Predictions of a model fitted to DFT for possibly hypothetical materials (not simulated directly):

formula; symmetry; system; functional; result
tetragonal P6 Si2 Sn1 Zn3(110) surface; I-42d, No. 122; -; ML-DFT-r2SCAN; adsorption energy of C by r2SCAN 3.4 eV
CaIn2Bi2; Cmcm; (001) surface; an ML model of the study of adsorption in HSE06 (starting from r2SCAN's structures); adsorption energy of H by HSE06 0.3 eV
rhombohedral B3 In1 Mg1 Zr1(01-15) surface; R-3m, No. 166; -; an ML model of the study of adsorption in HSE06+D4 (starting from r2SCAN's structures); adsorption energy of S by HSE06+D4 -2.5 eV
orthorhombic Cu1 Ga1 In2 Sn2 Zn1(100) surface; Pnma, No. 62; -; ML-RPBE; adsorption energy of CO by RPBE -0.1 eV